Neural-network predictions for known or invented materials (not simulated directly):

According to ML-r2SCAN, the I impurity in Al at T = 550 K has a free energy change per solute atom on segregation from the bulk to grain boundaries of -1.8 eV.

According to ML-HSE06, AsP$_{3}$ (Cm, No. 8) has a predicted bandgap of 0.4 eV.